Estimates, from a fitted model

For each compound: ML-estimated modulus of rigidity [GPa]; ML-estimated bulk modulus B [gigapascals]; ML-estimated volume per atom [Å^3]; ML-estimated enthalpy of formation [eV atom⁻¹]; ML-estimated Debye temperature [kelvins]
C2GeZr3 = 116 180 15.05 -1.02 560
AgTeZn = 17.8 51 22.7 -0.29 180
La3Co2In15 = 30.3 63 24.0 -0.37 220
Ho2Se3 = 29.1 60 27.1 -2.10 230
O4Tb2Zn (Pnma, #62) = 56 130 14.51 -3.27 390
Ni2.33Al0.67O4 = 75 200 9.17 -1.70 570
CoV = 71 200 12.21 -0.18 420
Ba3Fe2Si3O12 = 43.0 90 14.44 -2.95 430